Neural-network predictions for real and hypothetical materials.

When Y6GaP2Se3 (C2/m) is calculated with ML-PBEsol, the bulk modulus B0 is 79 GPa.
We ran ML-HSE06 on AlVO4 (P3_121) and found that its optical permittivity ε_opt is 2.67.
We ran ML-r2SCAN on KScSe2 (P63/mmc) (remark: without LO-TO splitting) and found that its highest-frequency Γ mode without LO–TO splitting is 278 1/cm.
We ran ML-r2SCAN on VCr3Fe4 (Pmmm) and found that its E_f is 0.11 eV/atom.